These calculated values have been blurred a little, so none is exact

approximate HSE06 hybrid DFT gives a defect pair of a tantalum substitutional on hafnium and an interstitial hydrogen atom in ferroelectric orthorhombic hafnium oxide a transition level ε(1−/2−) measured from the VBM of 5.25 eV.